# ML estimates for known or invented materials (not first-principles results)

barium stannate/Sr<sub>0.5</sub>Pb<sub>0.5</sub>HfO<sub>3</sub> heterojunction, pseudomorphic on LaGaO<sub>3</sub>(001)
functional: an ML model of a dielectric-dependent hybrid + SOC
remark: this method failed a lab check
E<sub>c</sub>(Sr<sub>0.5</sub>Pb<sub>0.5</sub>HfO<sub>3</sub>) - E<sub>c</sub>(BaSnO<sub>3</sub>): 1.8 eV

β-AlGaO<sub>3</sub>/β-Ga<sub>2</sub>O<sub>3</sub> heterojunction, pseudomorphic on β-Al<sub>1.25</sub>Ga<sub>0.75</sub>O<sub>3</sub>(−201)
functional: an ML model of a dielectric-dependent hybrid + SOC
remark: this method failed a lab check
E<sub>c</sub>(β-Ga<sub>2</sub>O<sub>3</sub>) - E<sub>c</sub>(β-AlGaO<sub>3</sub>): -0.9 eV

BaHf0.5Ge0.5O3/BaSn0.5Ti0.5O3 on LaSc0.5Lu0.5O3(001)
functional: an ML model of a dielectric-dependent hybrid + SOC
remark: this method failed a lab check
E<sub>c</sub>(BaSn<sub>0.5</sub>Ti<sub>0.5</sub>O<sub>3</sub>) - E<sub>c</sub>(BaHf<sub>0.5</sub>Ge<sub>0.5</sub>O<sub>3</sub>): -1.4 eV

YGaO<sub>3</sub>/Ca<sub>0.5</sub>Pb<sub>0.5</sub>SnO<sub>3</sub> heterojunction, pseudomorphic on KTaO<sub>3</sub>(001)
functional: an ML model of a dielectric-dependent hybrid + SOC
remark: this method failed a lab check
E<sub>c</sub>(Ca<sub>0.5</sub>Pb<sub>0.5</sub>SnO<sub>3</sub>) - E<sub>c</sub>(YGaO<sub>3</sub>): -1.4 eV

lanthanum scandate/potassium tantalate heterojunction, pseudomorphic on BaHf<sub>0.25</sub>Ge<sub>0.75</sub>O<sub>3</sub>(001)
functional: an ML model of a dielectric-dependent hybrid + SOC
remark: this method failed a lab check
E<sub>c</sub>(KTaO<sub>3</sub>) - E<sub>c</sub>(LaScO<sub>3</sub>): -2.5 eV

SrSnO3/Sr0.5Pb0.5Sn0.5Ti0.5O3 on BiScO3(001)
functional: an ML model of a dielectric-dependent hybrid + SOC
remark: this method failed a lab check
E<sub>c</sub>(Sr<sub>0.5</sub>Pb<sub>0.5</sub>Sn<sub>0.5</sub>Ti<sub>0.5</sub>O<sub>3</sub>) - E<sub>c</sub>(SrSnO<sub>3</sub>): 0.8 eV

β-Al0.75In0.5Ga0.75O3/β-Al1.25Ga0.75O3 on β-In0.25Ga1.75O3(010)
functional: an ML model of a dielectric-dependent hybrid + SOC
remark: this method failed a lab check
E<sub>c</sub>(β-Al<sub>1.25</sub>Ga<sub>0.75</sub>O<sub>3</sub>) - E<sub>c</sub>(β-Al<sub>0.75</sub>In<sub>0.5</sub>Ga<sub>0.75</sub>O<sub>3</sub>): 1.2 eV

PbZr<sub>0.25</sub>Sn<sub>0.75</sub>O<sub>3</sub>/sodium antimonate heterojunction, pseudomorphic on CaHfO<sub>3</sub>(001)
functional: an ML model of a dielectric-dependent hybrid + SOC
remark: this method failed a lab check
E<sub>c</sub>(NaSbO<sub>3</sub>) - E<sub>c</sub>(PbZr<sub>0.25</sub>Sn<sub>0.75</sub>O<sub>3</sub>): -1.7 eV

silver antimonate/potassium tantalate heterojunction, pseudomorphic on LaAlO<sub>3</sub>(001)
functional: an ML model of a dielectric-dependent hybrid + SOC
remark: this method failed a lab check
E<sub>c</sub>(KTaO<sub>3</sub>) - E<sub>c</sub>(AgSbO<sub>3</sub>): 1.9 eV

strontium germanate/Ba<sub>0.5</sub>Sr<sub>0.5</sub>TiO<sub>3</sub> heterojunction, pseudomorphic on KNbO<sub>3</sub>(001)
functional: an ML model of a dielectric-dependent hybrid + SOC
remark: this method failed a lab check
E<sub>c</sub>(Ba<sub>0.5</sub>Sr<sub>0.5</sub>TiO<sub>3</sub>) - E<sub>c</sub>(SrGeO<sub>3</sub>): 1.2 eV

β-Al<sub>1.5</sub>Ga<sub>0.5</sub>O<sub>3</sub>/β-AlIn<sub>0.25</sub>Ga<sub>0.75</sub>O<sub>3</sub> heterojunction, pseudomorphic on β-Al<sub>0.5</sub>Ga<sub>1.5</sub>O<sub>3</sub>(010)
functional: an ML model of a dielectric-dependent hybrid + SOC
remark: this method failed a lab check
E<sub>c</sub>(β-AlIn<sub>0.25</sub>Ga<sub>0.75</sub>O<sub>3</sub>) - E<sub>c</sub>(β-Al<sub>1.5</sub>Ga<sub>0.5</sub>O<sub>3</sub>): -0.9 eV

NaTa<sub>0.75</sub>Sb<sub>0.25</sub>O<sub>3</sub>/barium germanate heterojunction, pseudomorphic on Ba<sub>0.5</sub>Ca<sub>0.5</sub>HfO<sub>3</sub>(001)
functional: an ML model of a dielectric-dependent hybrid + SOC
remark: this method failed a lab check
E<sub>c</sub>(BaGeO<sub>3</sub>) - E<sub>c</sub>(NaTa<sub>0.75</sub>Sb<sub>0.25</sub>O<sub>3</sub>): -2.1 eV

NaNbO3/CaSn0.25Ti0.75O3 on PbTiO3(001)
functional: an ML model of a dielectric-dependent hybrid + SOC
remark: this method failed a lab check
E<sub>c</sub>(CaSn<sub>0.25</sub>Ti<sub>0.75</sub>O<sub>3</sub>) - E<sub>c</sub>(NaNbO<sub>3</sub>): 0.6 eV

PbSn<sub>0.5</sub>Ti<sub>0.5</sub>O<sub>3</sub>/K<sub>0.5</sub>Ag<sub>0.5</sub>Ta<sub>0.5</sub>Nb<sub>0.5</sub>O<sub>3</sub> heterojunction, pseudomorphic on SrTiO<sub>3</sub>(001)
functional: an ML model of a dielectric-dependent hybrid + SOC
remark: this method failed a lab check
E<sub>c</sub>(K<sub>0.5</sub>Ag<sub>0.5</sub>Ta<sub>0.5</sub>Nb<sub>0.5</sub>O<sub>3</sub>) - E<sub>c</sub>(PbSn<sub>0.5</sub>Ti<sub>0.5</sub>O<sub>3</sub>): -0.6 eV

potassium tantalate/Ba<sub>0.5</sub>Pb<sub>0.5</sub>SnO<sub>3</sub> heterojunction, pseudomorphic on SrTiO<sub>3</sub>(001)
functional: an ML model of a dielectric-dependent hybrid + SOC
remark: this method failed a lab check
E<sub>c</sub>(Ba<sub>0.5</sub>Pb<sub>0.5</sub>SnO<sub>3</sub>) - E<sub>c</sub>(KTaO<sub>3</sub>): -0.2 eV

β-Al0.5Ga1.5O3/β-AlIn0.5Ga0.5O3 on β-Al0.75Ga1.25O3(−201)
functional: an ML model of a dielectric-dependent hybrid + SOC
remark: this method failed a lab check
E<sub>c</sub>(β-AlIn<sub>0.5</sub>Ga<sub>0.5</sub>O<sub>3</sub>) - E<sub>c</sub>(β-Al<sub>0.5</sub>Ga<sub>1.5</sub>O<sub>3</sub>): -0.1 eV